Estimated by a model fitted to DFT

At the surrogate HSE06 level, tin substituting for zirconium next to a tungsten atom occupying a zirconium site in m-ZrO2 shows a complex binding energy, Sn_Zr(0) + W_Zr(0) → Sn_Zr–W_Zr(0) of 0.09 eV.
At the ML-estimated HSE06 level, substitutional Si on the C site adjacent to an interstitial Cu atom in 4H-SiC shows a binding energy associated with Si_C(+1) + Cu_i(+1) → Si_C–Cu_i(+2) of 0.2 eV.
According to surrogate HSE06, Ga on W's site next to interstitial N in 2H-WS2 has a binding energy (attraction positive) for Ga_W(-1) + N_i(+1) → Ga_W–N_i(0) of 1.15 eV.
According to ML-predicted HSE06, a vacant Ga site paired with a single Hf atom replacing Ga at nearest-neighbour distance in wurtzite GaN has a complex binding energy, Hf_Ga(+1) + v_Ga(-1) → Hf_Ga–v_Ga(0) of 1.04 eV.
According to ML-estimated HSE06, the Cl interstitial and Be substituting for C side by side in C (Fd-3m) has a binding energy evaluated at mid-gap of 4.35 eV.
According to ML-predicted HSE06, C on Al's site next to interstitial Fe in α-Al2O3 has a reaction energy gain for C_Al(+1) + Fe_i(+1) → C_Al–Fe_i(+2) of 1.26 eV.
According to estimated HSE06, a complex of Hf replacing an O atom and Zn substituting for Si in hafnon (HfSiO4) has a binding energy (positive if they attract) (Hf_O(+4) + Zn_Si(-1) → Hf_O–Zn_Si(+3)) of 4.94 eV.
At the ML-HSE06 level, Nb on Al's site next to interstitial Mn in zinc-blende AlAs shows a reaction energy gain for Nb_Al(+2) + Mn_i(+1) → Nb_Al–Mn_i(+3) of -0.42 eV.